Estimated by a model fitted to DFT

With estimated HSE06, we obtain for the carbon–iron complex (C_Hf–Fe_i) in monoclinic HfO2 (remark: shallow levels aren't counted) an acceptor ionization energy (0/−) of 4.03 eV. With ML-HSE06, we obtain for the beryllium–lithium complex (Be_Si–Li_i) in 4H-SiC (remark: shallow levels aren't counted) an acceptor ionization energy (0/−) of 0.49 eV.